Estimates, from a fitted model

Slide 4: AlK$_3$Se$_3$ at a glance
ML-estimated volume modulus: 19 gigapascals
Slide 4: Co2O3 at a glance
ML-estimated volume modulus: 220 gigapascals
Slide 4: As$_2$Mn$_3$Pt at a glance
ML-estimated volume modulus: 90 gigapascals
Slide 4: KCr5O8 at a glance
ML-estimated volume modulus: 150 gigapascals
Slide 4: CeP$_2$Pt$_2$ at a glance
ML-estimated volume modulus: 150 gigapascals
Slide 4: Pt3Mo3N at a glance
ML-estimated volume modulus: 270 gigapascals
Slide 4: O$_7$PSi$_2$Sr at a glance
ML-estimated volume modulus: 90 gigapascals
Slide 4: SrCoHF3 at a glance
ML-estimated volume modulus: 60 gigapascals